Output of a DFT surrogate for known or invented materials (not first-principles results).

gallogermanate bromide sodalite (Ga3Na4Ge3O12Br)
functional: ML-r²SCAN shifted to the HSE06 gap
long-wavelength refractive index: 1.586

Cr2K2HAsSe10 (P3_221, #154)
functional: ML-r²SCAN shifted to the HSE06 gap
long-wavelength refractive index: 2.69

Cs2BiKBr6 (P1)
functional: ML-r²SCAN+rVV10 shifted to the HSE06 gap
long-wavelength refractive index: 1.86

TlK2AsBr6 (R3, #146)
functional: ML-r²SCAN+rVV10 shifted to the HSE06 gap
long-wavelength refractive index: 2.16

Ga5P3Se2S (Pmm2, #25)
functional: ML-r²SCAN shifted to the HSE06 gap
long-wavelength refractive index: 2.74

C18H14As (C2/c, #15)
functional: ML-r²SCAN+rVV10 shifted to the HSE06 gap
long-wavelength refractive index: 1.84

C16H12F3NiO4 (P-1, #2)
functional: ML-r²SCAN+rVV10 shifted to the HSE06 gap
long-wavelength refractive index: 1.75

InLiTe (R-3m, #166)
functional: ML-r²SCAN+rVV10 shifted to the HSE06 gap
long-wavelength refractive index: 3.24

C6H8BrWO2 (P-1, #2)
functional: ML-r²SCAN+rVV10 shifted to the HSE06 gap
long-wavelength refractive index: 1.94

SiH5N7F3 (C2/c, #15)
functional: ML-r²SCAN+rVV10 shifted to the HSE06 gap
long-wavelength refractive index: 1.597

Mn3B2CF15 (P4/n)
functional: ML-r²SCAN shifted to the HSE06 gap
long-wavelength refractive index: 1.443

LaCoTlS3 (Cmcm, #63)
functional: ML-r²SCAN shifted to the HSE06 gap
long-wavelength refractive index: 2.55

Gd2GeO4(CO3) (P-1)
functional: ML-r²SCAN shifted to the HSE06 gap
long-wavelength refractive index: 1.83

LiSr3Zn3(BO3)3F4 (R3m)
functional: ML-r²SCAN shifted to the HSE06 gap
long-wavelength refractive index: 1.61

Sr5N2Se2 (C2/m, #12)
functional: ML-r²SCAN+rVV10 shifted to the HSE06 gap
long-wavelength refractive index: 2.33

C16H17NO2S (P2_1, #4)
functional: ML-r²SCAN+rVV10 shifted to the HSE06 gap
long-wavelength refractive index: 1.75

HgCdCsSb (F-43m, #216)
functional: ML-r²SCAN+rVV10 shifted to the HSE06 gap
long-wavelength refractive index: 4.00

CsNiI3 (P63/mmc)
functional: ML-r²SCAN+U+rVV10 shifted to the HSE06 gap
long-wavelength refractive index: 2.08

Rb3Ge2Nb3O13 (P-62m, #189)
functional: ML-r²SCAN shifted to the HSE06 gap
long-wavelength refractive index: 1.98

K3Mo2O6F3 (P63/mmc)
functional: ML-r²SCAN shifted to the HSE06 gap
long-wavelength refractive index: 1.77

Ba2YPaO6 (P21)
functional: ML-r²SCAN+rVV10 shifted to the HSE06 gap
long-wavelength refractive index: 1.92

CdDyCsSe3 (Cmcm, #63)
functional: ML-r²SCAN+rVV10 shifted to the HSE06 gap
long-wavelength refractive index: 2.31

K3Ga2As4 (Pnnm)
functional: ML-r²SCAN+rVV10 shifted to the HSE06 gap
long-wavelength refractive index: 2.80

Cs2RbAgF6 (Fm-3m)
functional: ML-r²SCAN shifted to the HSE06 gap
long-wavelength refractive index: 1.62

ordered Ga0.75Al0.25Sb (I-42m, #121)
functional: ML-r²SCAN+rVV10 shifted to the HSE06 gap
long-wavelength refractive index: 3.54

Ba2InTiTe5 (Cmc21)
functional: ML-r²SCAN+rVV10 shifted to the HSE06 gap
long-wavelength refractive index: 2.83

Cr2ScBi3O12 (C2/c, #15)
functional: ML-r²SCAN+U shifted to the HSE06 gap
long-wavelength refractive index: 2.37

Ac2PH2I (P-3m1, #164)
functional: ML-r²SCAN shifted to the HSE06 gap
long-wavelength refractive index: 2.62

SnNiF6 (R-3, #148)
functional: ML-r²SCAN shifted to the HSE06 gap
long-wavelength refractive index: 1.511

Fe4In3GdO12 (Im-3, #204)
functional: ML-r²SCAN+U shifted to the HSE06 gap
long-wavelength refractive index: 2.22

C20H28NiSe6 (P-1)
functional: ML-r²SCAN+rVV10 shifted to the HSE06 gap
long-wavelength refractive index: 2.22

C10H16Cu3N10Ge (P-1, #2)
functional: ML-r²SCAN+rVV10 shifted to the HSE06 gap
long-wavelength refractive index: 1.73